README: all listed values are machine-learned estimates of what the stated method would give and should not be cited as calculations or measurements. Some random noise has been added.

Note that the ML-predicted r2SCAN dopant segregation energy for a single gold interstitial at an interface site in the NbGe<sub>2</sub>/Si(110) stack (remark: an idealized interface) is about -2.64 eV.
Based on ML-predicted HSE06, the association energy (neutral defects, energy cost of separating the pair) for a W–Se defect pair (W$_{\mathrm{i}}$–Se$_{\mathrm{O}}$) in corundum (aluminum oxide) is estimated at 0.2 eV.
For sulfur at an interstitial site located at the Ge(111)/V<sub>3</sub>Rh boundary (remark: an idealized interface), ML-predicted r2SCAN gives the segregation energy as -2.3 eV.
Checked the ML-predicted HSE06 binding energy of the complex (neutral defects, energy released on pairing) for a W_{i}-W_{i} pair in diamond cubic elemental silicon and got 0.9 eV.
With exchange and correlation described by ML-predicted r2SCAN, the interface segregation energy (lowest-energy interface site minus semiconductor bulk site) for carbon on the Si sublattice at an interface site in the Y/Si(111) stack (remark: an idealized interface) is -0.58 eV.
As for a vacancy whose nearest neighbours include one As and three Sn in silicon, the total neutral-cluster binding energy with ML-predicted HSE06 comes out at 3.98 eV.
For the CuZn(110)-on-GaN(10-10) (wurtzite type) interface carrying an amount of silicon equivalent to 0.75 ML (remark: not checked against measurements), the relaxed work of separation (cost per unit area of detaching the film, with the impurity on the more favourable face) expected from ML-predicted r2SCAN is 1.8 J/m².
When a vanadium atom occupying a Si lattice site paired with Al in an interstitial position in zinc-blende Si0.5Ge0.5 (F-43m, cubic, modeled as an ordered alloy) is treated with ML-predicted HSE06, the binding energy of the complex (neutral defects, > 0 is attractive) is 1.40 eV.
Note on one antimony atom in place of a host Si atom at the CuS<sub>2</sub> (relaxed from COD 9000742)/Si(110) interface (remark: an idealized interface): best-site segregation energy with ML-predicted r2SCAN is about -0.8 eV.
The short answer is that the ML-predicted HSE06 E_bind for neutral defects (positive = bound) for substitutional Ca on the Ge site adjacent to substitutional Ni on the Ge site in zinc-blende Si0.5Ge0.5 (F-43m, ordered alloy structure) is 0.7 eV.
Within ML-predicted HSE06, the association energy (neutral defects, energy released on pairing) for Nb on Ge's site next to Sc on Ge's site in zinc-blende SiGe (F-43m, an ordered alloy) comes to 1.6 eV.
In the case of the manganese interstitial at the interface of Si(110) with an overlayer of NbH<sub>2</sub> (remark: an idealized interface), the interface segregation energy from ML-predicted r2SCAN is -1.9 eV.
With ML-predicted r2SCAN, the interface segregation energy (referenced to the dopant inside the semiconductor, negative if the best interface site attracts it) for the zinc-on-Si substitution at the interface that Si(110) forms with TiAl<sub>2</sub> (relaxed from COD 1528043) (remark: an idealized interface) is -1.61 eV.
[ML-predicted r²SCAN+rVV10] The film-substrate work of separation (including relaxation, with the impurity remaining on the surface where it is more stable) for Pd(111) in contact with OsO<sub>2</sub>(110) (rutile type) across an interface containing a sheet density of 3.3e14 boron atoms per cm² (remark: this method has passed no lab check, and failed one on pairs that react) is 2.4 J/m².
If ML-predicted r2SCAN is used for the Cr(110)-on-VN(110) (rock salt type) interface carrying 0.25 ML of sulfur (remark: not checked against measurements), the resulting relaxed work of separation is 1.1 J/m².
For the cluster binding energy (isolated neutral vacancy and dopants minus the neutral cluster) of the vacancy-dopant cluster PBiV in germanium, ML-predicted HSE06 yields 2.9 eV.
The ML-predicted HSE06 data give the binding energy (positive if they attract) (between neutral defects) for a defect pair of a vacancy on the Hf sublattice and a P substitutional on Hf in HfSiO4 (I41/amd, No. 141) as 6.12 eV.
